Estimated by a model fitted to DFT

Formula & Functional & Remark & Ideal work of separation (W$_{sep}$) [J/m2] \\
\hline
W (110) (Im-3m)/V$_3$Sb (110) (Pm-3n) & ML-r2SCAN+rVV10 & - & 6.1 \\
PdHg (110) (P4/mmm)/AgAlTe$_2$ (110) (I-42d) & ML-r2SCAN+rVV10 & this method failed a lab check: work of separation & 0.9 \\
GaAs (100) (F-43m)/Na$_2$S$_5$ (110) (Pnma) & ML-r2SCAN+rVV10 & - & 0.7 \\
Pd (100) (Fm-3m)/Cu$_3$NbSe$_4$ (100) (P-43m) & ML-r2SCAN+rVV10 & this method failed a lab check: work of separation & 1.8 \\
Fe$_3$C (010) (Pnma)/Mo$_2$C (010) (Pbcn) & ML-r2SCAN+rVV10 & - & 5.2 \\
Ni$_3$Si (111) (Pm-3m)/GeO$_2$ (10-11) (P3$_1$21) & ML-r2SCAN+rVV10 & this method failed a lab check: work of separation & 2 \\
Pm-3m Ba3SnO(110) on Fm-3m Cu(111) & ML-r2SCAN+rVV10 & - & 1.2 \\
CoGe$_2$ (110) (Cmce)/Ti$_3$AlC$_2$ (0001) (P6$_3$/mmc) & ML-r2SCAN+rVV10 & - & 4.6 \\
Co$_2$MnGa (111) (Fm-3m)/Ni$_3$B (001) (Pnma) & ML-r2SCAN+rVV10 & - & 4.9 \\
YSi$_2$ (10-11) (P6/mmm)/LiNbO$_2$ (0001) (P6$_3$/mmc) & ML-r2SCAN+rVV10 & this method failed a lab check: work of separation & 0.6 \\
InSb (100) (F-43m)/SnO$_2$ (110) (P4$_2$/mnm) & ML-r2SCAN+rVV10 & - & 1.1 \\
TaNi$_3$ (001) (Pmmn)/PbS (100) (Fm-3m) & ML-r2SCAN+rVV10 & this method failed a lab check: work of separation & 2.2 \\
Sr$_3$SiO (100) (Pnma)/InSe (0001) (R3m) & ML-r2SCAN+rVV10 & - & 0.8 \\
Nb$_3$Te (100) (Pm-3n)/CaGeN$_2$ (110) (I-42d) & ML-r2SCAN+rVV10 & this method failed a lab check: work of separation & 3.1 \\
Zr$_2$Ni (110) (I4/mcm)/W$_2$C (010) (Pbcn) & ML-r2SCAN+rVV10 & - & 5 \\
NbSi$_2$ (10-10) (P6$_2$22)/PrMg (110) (Pm-3m) & ML-r2SCAN+rVV10 & - & 2.7 \\